Predictions of a model fitted to DFT for known or invented materials:

ML-DFT (r2SCAN) run on CuHg₂GaS₄ (I-4) finished: formation energy = -0.46 eV/atom
ML-DFT (r2SCAN) run on Hf₄Sc₂Cu₃ (C2/m), paired Hf-on-Cu and Cu-on-Hf antisites, charge: 0 finished: energy to exchange two nearby atoms = 1.25 eV
ML-HSE06 + SOC run on In₀.₂₅Ga₀.₇₅As₀.₈₁₂₅P₀.₁₈₇₅/ZnS₁₋ₓSeₓ (x = 0.9375) interface on In₀.₇₅Ga₀.₂₅P(001) (remark: this method failed a lab check) finished: electron barrier from the first layer into the second = 0.35 eV
ML-DFT-PBEsol run on MgIn₃ (C2) finished: phonon-limited resistivity at 300 K = 12.3 μΩ cm